Estimates, from a fitted model

# ML-estimated volume modulus [GPa]; ML-estimated formation enthalpy [eV atom⁻¹]; ML-estimated thermal conductivity k [W/(m K)]; ML-estimated shear modulus [GPa]
Cr₂Na₄As₂O₁₃: 35.8, -1.8, 2.24, 19.4
Sc₂O₂.₂₅Te₀.₇₅: 110, -3.3, 4.41, 52
Lu₃Si₃Se₂: 87, -1.2, 14.7, 55
ScOI: 39.8, -2.8, 4.04, 24.4
Al₂HfO₅: 182, -3.6, 7.4, 99
Si₇Co₃: 176, -0.32, 40.4, 81
K₂CdC₂O₆: 52, -1.8, 1.86, 23.6
W₄Cr₂O₁₁: 228, -2.2, 9.4, 109